Estimated by a model fitted to DFT

ML-predicted r2SCAN+rVV10 run on film of tetragonal TiAlN2 (001) [rock salt (100)] on antiferroelectric PbZrO3 (001) (remark: this method failed a lab check: work of separation) finished: work of separation W_sep = 3.1 J m⁻²